# Values estimated by a neural network for known or invented materials

| crystal | symmetry | case | functional | mean in-plane tensile surface stress [N/m] |
|---|---|---|---|---|
| intermetallic Sc$_2$Ni$_2$Sn | P4/mbm, No. 127 | (100) face | ML-DFT-r2SCAN | 1.04 |
| intermetallic SrCa$_2$Mg | P4/mmm, No. 123 | (100) face | ML-DFT-r2SCAN | 0.23 |
| Ge$_2$Bi$_2$Se$_5$ | P-3m1, No. 164 | (10-13) face | ML-r²SCAN+rVV10 | 0.12 |
| Co | P63/mmc | (0001) surface | ML-DFT-r2SCAN | 2.34 |